Estimates, from a fitted model

Columns: ML-estimated ΔH_f [eV/atom]; ML-estimated Debye temperature θ_D [K]; ML-estimated coefficient of thermal expansion [ppm/K]; ML-estimated bulk modulus [GPa]; ML-estimated modulus of rigidity [GPa]
LaSn₀.₄₂Pb₂.₅₈ | -0.57 145 17.5 48.1 18
Cl₆LaNaRb₂ | -2.44 190 30.8 18.5 9
AlZr2P2 | -1.24 449 9.4 129 77
AlTiY₂ | -0.28 305 11.5 63 33
KH2ClO | -1.50 266 33.4 17.8 9
Eu₀.₅₆Ca₀.₄₄MnO₃ | -2.68 507 10.5 175 90
Mo₂Sc | -0.06 352 7.0 172 57
CuF₈RuSr | -2.54 289 15.0 43.7 20
DyO₂ | -3.36 419 9.7 177 74
I₈Mo₆Nd (space group R3̄, #148) | -0.54 155 22.3 32.8 14
Cd2C (space group Fm-3m) | 0.60 295 14.2 97 46
O₃PbZn | -1.27 313 9.2 155 44
P₂V₃ | -0.86 544 10.6 181 110
BrF₂O₂Rb | -1.16 184 52.2 15.0 8.0
Li2BeBr4 | -1.61 187 39.6 17.5 9
AuF | -0.55 109 15.7 28.6 6.8
CuH₆O₇Se | -0.96 358 17.8 32.4 17
GdCo₀.₉₅Fe₀.₀₅O₂.₉₆₈ | -2.60 453 9.8 179 90
Br₂Te | -0.32 125 32.1 13.2 7.5
CCaO₂ | -2.29 410 14.4 62 24
AsRh2 | -0.47 334 9.8 197 71
GdO | -3.13 366 11.8 150 80
Fe₂.₁₂Si₀.₈₈Se₄ | -0.48 239 13.8 46.6 23
Tb₀.₆Gd₀.₄Sb | -1.26 231 11.1 62 38